# Predictions of a model fitted to DFT for real and hypothetical materials (not calculations)

## Sc2S3 [P-1]
ML-r²SCAN+rVV10 shifted to the HSE06 gap results
double refraction for 589 nm light: 0.079

## CaWBr6 [C2/m]
ML-r²SCAN+U shifted to the HSE06 gap results
double refraction for 589 nm light: 0.28